Machine-learning estimates, not calculations

| compound | space group | case | theory | energy lowering upon pairing, S_O(0) + H_i(-1) → S_O–H_i(-1) [eV] |
|---|---|---|---|---|
| θ-Al2O3 | C2/m | S on O's site next to interstitial H | estimated HSE06 | 0.13 |